Estimated by a model fitted to DFT

estimated HSE06 gives the La_Sc-Zr_Sc complex in bixbyite Sc2O3 (remark: shallow levels aren't counted) a transition level for +1/-1 relative to the VBM of 5.11 eV.

ML-HSE06 predicts that a complex of the F_O substitutional defect and one Hf atom in place of a host Si atom at nearest-neighbour separation in ZrSiO4 (space group I41/amd) (remark: shallow levels aren't counted) has a (+1/-1) level measured from the valence band maximum of 5.29 eV.

estimated HSE06 gives interstitial H next to interstitial Na in 4H-SiC an equilibrium binding energy at mid-gap of 0.5 eV.

estimated HSE06 gives In at a Ge site next to Na in place of one Ge atom in alpha-quartz GeO2 (space group P3121) a binding energy at E_F = mid-gap of 0.31 eV.

ML-predicted HSE06 predicts that B on the Zr site next to La on the Zr site in HfZrO4 (space group Pc) (an ordered alloy) has a pair binding energy at total charge +1 of 1.56 eV.

surrogate r2SCAN predicts that Al migration by the interstitial mechanism in HfO2 (space group P21/c) (monoclinic, charge +1) has a kinetic barrier to long-range diffusion of 2.5 eV.

ML-HSE06 predicts that K on Al's site next to Sc on Al's site in α-Al2O3 (remark: shallow levels aren't counted) has a +2/+1 charge-state transition energy above the VBM of 0.4 eV.

ML-estimated HSE06 gives Cu in place of one In atom paired with an extra, interstitial N atom in zinc-blende InP (remark: shallow levels aren't counted) a +1/0 level, VBM-referenced of 0.06 eV.

ML-r2SCAN predicts that diffusing Zr interstitials [+4] in GaN (space group P63mc) (wurtzite) has an energy barrier for diffusion (excluding formation) of 1.71 eV.

ML-estimated HSE06 predicts that the Sn_Ge-O_i pair in SiGe, ordered as zinc blende (the real alloy is random) has an energy released by the reaction Sn_Ge(0) + O_i(0) → Sn_Ge–O_i(0) of 0.02 eV.

ML-HSE06 gives a complex of Fe replacing a Ti atom and substitutional Mn on the Ti sublattice in tetragonal SrTiO3 (space group I4/mcm) a binding energy (attraction positive) for Fe_Ti(+1) + Mn_Ti(+1) → Fe_Ti–Mn_Ti(+2) of 0 eV.

surrogate HSE06 gives Re occupying one Ga site as a nearest neighbour of Be at a site normally held by Ga in monoclinic Ga2O3 an association energy for Be_Ga(0) + Re_Ga(+3) → Be_Ga–Re_Ga(+3) of 1.03 eV.

ML-estimated HSE06 gives an extra, interstitial C atom beside Be at an In site in bixbyite In2O3 (remark: shallow levels aren't counted) a ε(+3/+1) above the valence band maximum of 2.33 eV.

ML-HSE06 predicts that Ge at a site normally held by B and a single La atom replacing B side by side in cubic BN (remark: shallow levels aren't counted) has a location of ε(+2/+1) above the valence band edge of 0.48 eV.

estimated HSE06 gives a complex of substitutional scandium on the yttrium sublattice and a vacant oxygen site in bixbyite Y2O3 a binding energy (positive if they attract) (Fermi level at the conduction band's bottom) of 0.09 eV.

surrogate HSE06 predicts that a single Al atom replacing W directly beside substitutional Re on the W site in 2H-WS2 (space group P63/mmc) (remark: shallow levels aren't counted) has a ε(0/-1) above the valence band maximum of 0.01 eV.

ML-r2SCAN gives the H_C–V_C complex in TaC (space group Fm-3m) (rock-salt) a diffusion barrier of 2.29 eV.

estimated HSE06 gives interstitial H next to interstitial Na in α-quartz SiO2 (remark: shallow levels aren't counted) a transition level for +2/0 relative to the VBM of 3.68 eV.

ML-r2SCAN predicts that Y_Be bound to a nearest-neighbour Be vacancy, q = -1 in wurtzite BeO has a diffusion barrier of 2.45 eV.

estimated HSE predicts that Sn on Si's site next to interstitial vanadium (V, which isn't a vacancy) in diamond cubic Si (space group Fd-3m) has a binding energy of the complex (Sn_Si (q = 0) + vanadium_i (q = 0) → (Sn_Si–vanadium_i) (q = 0), energy released on pairing) of 0.12 eV.

ML-HSE06 predicts that the Si_W substitutional defect as a nearest neighbour of the Cl_i defect in bulk 2H-WSe2 has a stabilization energy of the pair in Si_W(-1) + Cl_i(+1) → Si_W–Cl_i(0) of 1.1 eV.

surrogate HSE06 gives Be at a site normally held by Zn and a single N atom replacing O on neighbouring sites in wurtzite ZnO a pair binding energy at total charge +3 of 1.08 eV.

estimated r2SCAN predicts that P_O + V_O complex with charge +3 in hexagonal La2O3 has a migration barrier of 1.42 eV.

estimated HSE06 predicts that the first-neighbour pair formed by interstitial O and Mn at an interstitial site in baddeleyite (ZrO2) has a binding energy associated with Mn_i(0) + O_i(-2) → Mn_i–O_i(-2) of 0.27 eV.

ML-HSE06 gives Zr occupying one Mo site as a nearest neighbour of Be at a site normally held by Mo in 2H-MoS2 a fixed-charge binding energy (q = -3) of -0.22 eV.

ML-estimated HSE06 predicts that substitutional Sc on the Ga site adjacent to Sr occupying one Ga site in CuAu-I ordered InGaAs2 (space group P-4m2) (an ordered alloy) has a binding energy of the neutral pair of 0.02 eV.

surrogate HSE06 gives a S_O substitution paired with substitutional Sr on the Cu sublattice in Cu2O (space group Pn-3m) (remark: shallow levels aren't counted) a ε(+1/-1) referenced to the valence band edge of 1.81 eV.

ML-estimated HSE06 predicts that the vanadium interstitial paired with an Al dopant on a Sn site in rutile SnO2 (space group P42/mnm, tetragonal) has a binding energy (positive if they attract) (Fermi level at the conduction band's bottom) of 1.03 eV.

ML-HSE06 gives Ge on Al's site next to Sr on Al's site in wurtzite AlN (space group P63mc) (remark: shallow levels aren't counted) a ε(+1/0) referenced to the valence band edge of 0.84 eV.

surrogate HSE06 predicts that Zr substituting for Si paired with P at a site normally held by N at nearest-neighbour distance in β-Si3N4 (space group P63/m) has an association energy for P_N(0) + Zr_Si(-2) → P_N–Zr_Si(-2) of 0.62 eV.